compound, functional, remark, result
"cubic Cs2TeBr6(100)/orthorhombic CaTiO3(010) heterointerface, coincidence cell 2", ML-r2SCAN+rVV10 with HSE06 band edges, -, barrier height for holes going from Cs2TeBr6 to CaTiO3 0.83 eV
rhombohedral BaSiF6(10-10)/monoclinic TaON(100) heterointerface, ML-r2SCAN+rVV10 with HSE06 band edges, -, barrier height for holes going from BaSiF6 to TaON -3.56 eV
hexagonal BN(0001)/hexagonal Si3N4(0001) heterointerface, ML-r2SCAN+rVV10 with HSE06 band edges, -, barrier height for holes going from BN to Si3N4 -0.84 eV
"orthorhombic HfGeTe4(010)/tetragonal ZrO2(100) heterointerface, coincidence cell 2", ML-r2SCAN+rVV10 with HSE06 band edges, -, barrier height for holes going from HfGeTe4 to ZrO2 2.60 eV
columbite CaNb2O6(010)/zinc-blende AlSb(111)B heterointerface, ML-r2SCAN+rVV10 with HSE06 band edges, -, barrier height for holes going from CaNb2O6 to AlSb -4.27 eV
rhombohedral SmSI(0001)/cubic ZnGa2O4(100) heterointerface, ML-r2SCAN+rVV10 with HSE06 band edges, 4f levels left out, barrier height for holes going from SmSI to ZnGa2O4 2.36 eV
tetragonal CaHCl(001)/hexagonal MoS2(0001) heterointerface, ML-r2SCAN+rVV10 with HSE06 band edges, -, barrier height for holes going from CaHCl to MoS2 -1.66 eV
"cubic C(110)/cubic PbS(100) heterointerface, coincidence cell 4", ML-r2SCAN+rVV10 with HSE06 band edges, -, barrier height for holes going from C to PbS -1.45 eV
Fm-3m KCl(100) on Pnma MoS3(100), ML-r2SCAN+rVV10 with HSE06 band edges, -, barrier height for holes going from KCl to MoS3 -1.55 eV
HfO2(010) (Pbca)/tetragonal Cu2ZnGeS4(110) heterointerface, ML-r2SCAN+rVV10 with HSE06 band edges, -, barrier height for holes going from HfO2 to Cu2ZnGeS4 -2.85 eV
"SiO2(100) (P41212)/orthorhombic BaTiO3(100) heterointerface, coincidence cell 2", ML-r2SCAN+rVV10 with HSE06 band edges, -, barrier height for holes going from SiO2 to BaTiO3 -1.23 eV
orthorhombic Sr2Nb2O7(010)/tetragonal NaMgAs(001) heterointerface, ML-r2SCAN+rVV10 with HSE06 band edges, -, barrier height for holes going from Sr2Nb2O7 to NaMgAs -3.67 eV
monoclinic MgV2O6(001)/monoclinic Y2Si2O7(110) heterointerface, ML-r2SCAN+rVV10 with HSE06 band edges, -, barrier height for holes going from MgV2O6 to Y2Si2O7 0.11 eV
Fm-3m CaS(100) on P-3m1 CaMg2N2(0001), ML-r2SCAN+rVV10 with HSE06 band edges, -, barrier height for holes going from CaS to CaMg2N2 -1.48 eV
"rhombohedral NaScO2(0001)/GeSe2(010) (Ibam) heterointerface, coincidence cell 2", ML-r2SCAN+rVV10 with HSE06 band edges, -, barrier height for holes going from NaScO2 to GeSe2 0.93 eV
P42/nmc HgI2(001) on Im-3 CoSb3(110), ML-r2SCAN+rVV10 with HSE06 band edges, -, barrier height for holes going from HgI2 to CoSb3 -1.36 eV
F-43m InAs(110) on P63/mmc BaAgP(10-12), ML-r2SCAN+rVV10 with HSE06 band edges, -, barrier height for holes going from InAs to BaAgP -0.48 eV
P-3m1 SrZn2P2(0001) on R-3m NaYS2(0001), ML-r2SCAN+rVV10 with HSE06 band edges, -, barrier height for holes going from SrZn2P2 to NaYS2 0.91 eV
cubic ZnS(110)/rock-salt TlI(100) heterointerface, ML-r2SCAN+rVV10 with HSE06 band edges, -, barrier height for holes going from ZnS to TlI -0.78 eV
β-NaN3(01-12)/Sr2GeO4(101) (Pnma) heterointerface, ML-r2SCAN+rVV10 with HSE06 band edges, -, barrier height for holes going from NaN3 to Sr2GeO4 0.53 eV
HfO2(010) (Pbca)/rhombohedral ZnPtF6(01-12) heterointerface, ML-r2SCAN+rVV10 with HSE06 band edges, -, barrier height for holes going from HfO2 to ZnPtF6 0.19 eV
hexagonal MoSe2(0001)/cuprite Cu2O(110) heterointerface, ML-r2SCAN+rVV10 with HSE06 band edges, -, barrier height for holes going from MoSe2 to Cu2O -0.29 eV
I-42d ZnSnP2(100) on R-3m GaGeTe(0001), ML-r2SCAN+rVV10 with HSE06 band edges, -, barrier height for holes going from ZnSnP2 to GaGeTe -0.69 eV
tetragonal Sr3Ti2O7(001)/rhombohedral ZrCl2(0001) heterointerface, ML-r2SCAN+rVV10 with HSE06 band edges, -, barrier height for holes going from Sr3Ti2O7 to ZrCl2 -0.47 eV
tetragonal MgF2(100)/tetragonal AgGaS2(101) heterointerface, ML-r2SCAN+rVV10 with HSE06 band edges, -, barrier height for holes going from MgF2 to AgGaS2 -5.33 eV
"hexagonal ZnO(0001)A/TiO2(110) (P42/mnm) heterointerface, coincidence cell 4", ML-r2SCAN+rVV10 with HSE06 band edges, -, barrier height for holes going from ZnO to TiO2 0.31 eV
Pnma BaCu2S2(100) on I4/mmm Ba4As2O(001), ML-r2SCAN+rVV10 with HSE06 band edges, -, barrier height for holes going from BaCu2S2 to Ba4As2O -0.56 eV
cubic Cs2PbCl6(111)/cubic BaSnO3(110) heterointerface, ML-r2SCAN+rVV10 with HSE06 band edges, -, barrier height for holes going from Cs2PbCl6 to BaSnO3 -0.84 eV
rhombohedral CaPdF6(01-12)/trigonal ZrSe2(0001) heterointerface, ML-r2SCAN+rVV10 with HSE06 band edges, -, barrier height for holes going from CaPdF6 to ZrSe2 -3.74 eV
palmierite-type Ba3V2O8(0001)/cubic Mg2Sn(111) heterointerface, ML-r2SCAN+rVV10 with HSE06 band edges, -, barrier height for holes going from Ba3V2O8 to Mg2Sn -4.95 eV
"trigonal CaZn2As2(0001)/orthorhombic AlGaN2(010) [wurtzite (10-10)] heterointerface, coincidence cell 2", ML-r2SCAN+rVV10 with HSE06 band edges, -, barrier height for holes going from CaZn2As2 to AlGaN2 2.11 eV
stannite Cu2CdGeTe4(001)/cubic ZrO2(111) heterointerface, ML-r2SCAN+rVV10 with HSE06 band edges, -, barrier height for holes going from Cu2CdGeTe4 to ZrO2 3.62 eV